According to ML-r2SCAN, Nb4O3 [I4/mmm] has a direction-averaged coefficient of linear thermal expansion (CLTE) at 300 K of 6.2 ×10⁻⁶ K⁻¹.